ML estimates for real and hypothetical materials (not first-principles results)

a-Si-Ca-O-N (cation ratio Si:Ca = 66:34, N/(N+O) = 0.4) by ML-r2SCAN with HSE06's shift (remark: a learned potential made the glass; this method failed a lab check) → predicted Tauc-plot optical bandgap 5.19 eV